The point defect V_Se in orthorhombic Hg₂BiInSe₅ in Cmc2₁ (growth conditions giving the lowest defect formation energy) was studied in ML-r2SCAN+rVV10 with HSE06 band edges (remark: further charges may be stable), where its formation energy with the Fermi level at midgap equals 0.76 eV.
monoclinic TaNi₈ in Cm was studied in ML-r2SCAN+rVV10, where its predicted band gap E_g equals 0.00 eV.
triclinic Mg₃CdIn₄F₂₀ in P1̄ was studied in ML-DFT-r2SCAN, where its predicted band gap E_g equals 4.93 eV.
amorphous Si69Ga31 oxide was studied in ML-DFT-r2SCAN (remark: a learned potential made the glass), where its formation energy equals -2.73 eV per atom.
Within ML-DD-RSH-CAM, the point defect V_S in triclinic RbAlAs₂S₅ in P1 (remark: further charges may be stable) is found to have a charge-state transition level (0/-1) referenced to the VBM of 2.74 eV.
Within ML-r2SCAN+rVV10, CuPd(110) on top of KMgF₃(110) (remark: this method failed a lab check) is found to have a W_sep of 0.58 J m⁻².
cubic ZnS(110) covered by B2 HoRh(110) was studied in ML-r2SCAN+rVV10 with HSE06 band edges (remark: this method failed a lab check; 4f levels left out), where its Schottky barrier to the conduction band equals 1.00 eV.
Within ML-DFT-r2SCAN, monoclinic Na₂PbIn₂O₆ in C2/m is found to have a m_e* of 0.36 mₑ.
Within ML-DFT-r2SCAN, AgGa3Si4 in R-3m is found to have a G of 37.0 GPa.
A (010) slab of orthorhombic ordered AgTe₀.₅S₁.₅ in Cmc2₁ (from the bulk band edges) was studied in ML-r2SCAN+rVV10, where its E_vac − E_VBM equals 5.83 eV.
A (001) slab of tetragonal CaPd₄Al in P4/mmm was studied in ML-RPBE, where its RPBE adsorption energy of H equals -0.34 eV.
Within ML-DFT-r2SCAN, the neutral point defect V_Au in orthorhombic MgCuAu₄ in Cmcm (Au-rich chemical potentials) is found to have an E_form of 0.66 eV.
the O impurity in Ta at T = 750 K was studied in ML-DFT-r2SCAN, where its ΔG_seg at grain boundaries equals -1.34 eV.
Within ML-r2SCAN with HSE06 band edges, interstitial Sn in Zr3SnO8 in I-42m (remark: further charges may be stable) is found to have a charge-state transition level (+1/0) referenced to the VBM of 3.98 eV.
Within an ML model of a dielectric-dependent hybrid+SOC, the junction between SrZrO₃ and La₀.₅Y₀.₅Al₀.₂₅Sc₀.₇₅O₃, pseudomorphic on BiScO₃(001) (remark: this method failed a lab check) is found to have a barrier height for electrons going from the first layer to the second layer of 0.90 eV.
The (10-2) surface of Y2Se3 in P21/m (from the bulk band edges) was studied in ML-r2SCAN+rVV10, where its E_vac − E_VBM equals 6.11 eV.
Within ML-DFT-r2SCAN, Mg2Zn3 in Cmce is found to have a formation enthalpy of -0.09 eV per atom.
Within ML-r2SCAN+rVV10, the NiAl(110)–single-layer BiOCl interface is found to have an unrelaxed work of adhesion of 0.25 J m⁻².
Yb on H-terminated diamond(110) was studied in ML-r2SCAN with HSE06 band edges (remark: this method failed a lab check), where its Schottky barrier to the conduction band equals 4.07 eV.
the Bi(0001)–single-layer BiOCl interface was studied in ML-r2SCAN+rVV10 with HSE06 band edges (remark: this method failed a lab check), where its Schottky barrier to the conduction band equals -0.16 eV.
Within ML-DFT-HSE06, hexagonal Ti₂GeN in P6₃/mmc is found to have a predicted band gap E_g of 0.00 eV.
Within ML-HSE06+SOC, InP/In0.4375Ga0.5625As0.0625P0.4375Sb0.5 on InP(001) (remark: this method failed a lab check) is found to have a barrier height for electrons going from the first layer to the second layer of 0.21 eV.
glassy GeTeS (atomic ratio Ge:Te:S = 23:45:32) was studied in ML-r2SCAN with HSE06's shift (remark: a learned potential made the glass; this method failed a lab check), where its predicted E_g (Tauc) equals 0.90 eV.
Within ML-DFT-r2SCAN, Gd4Ta2Co6Hg2Au in Immm is found to have a G of 39.3 GPa.
Within ML-r2SCAN+rVV10 with HSE06 band edges, monoclinic AlGa₃N₄(010) [wurtzite (11-20)] covered by monoclinic NbAs₂(001) (remark: this method failed a lab check) is found to have a Schottky barrier to the conduction band of 1.35 eV.
tetragonal Ag₆TlTe₂ in I4mm was studied in ML-DFT (LDA), where its predicted band gap E_g equals 0.00 eV.
Within ML-r2SCAN+rVV10 with HSE06 band edges, hexagonal InN(101̄0)/cubic C(100) is found to have a barrier height for holes going from the film to the substrate of -0.10 eV.
glassy Ga–Mg–O (32.3 at.% Ga, 9.6 at.% Mg and 58.1 at.% O) was studied in ML-DFT-HSE06 (remark: a learned potential made the glass), where its predicted E_g including tail states equals 4.15 eV.
orthorhombic Al₅Ge₃ in Pmma was studied in ML-DFT-r2SCAN, where its predicted band gap E_g equals 0.00 eV.
Mg on Ga's site in GaAl2P3 in Cc was studied in an ML model of the study of a defect (r2SCAN, against HSE06's band edges, with one trapped carrier's self-interaction removed) (remark: further charges may be stable), where its E_form (mid-gap Fermi level, growth conditions favoring the defect) equals 0.63 eV.
Within ML-r2SCAN+rVV10, glassy Hf–W–Ta–O (22 at.% Hf, 5 at.% W, 4 at.% Ta and 69 at.% O) (remark: a learned potential made the glass) is found to have a material density of 8.41 g cm⁻³.
hexagonal Sr₃Hf₂ZrO₉ in P6̄2c was studied in ML-DFT-r2SCAN, where its static dielectric constant κ equals 34.1.